Neural-network predictions for known or invented materials (not first-principles results)

A (201̄) slab of Mg₂PtGa₂ intermetallic (C2/m) was studied in ML-DFT-r2SCAN, where its directionally averaged tensile surface stress equals 0.66 N/m.

A (001) slab of thorium manganese silicide (ThMnSi) (Pnma) was studied in ML-DFT-r2SCAN, where its directionally averaged tensile surface stress equals 1.31 N/m.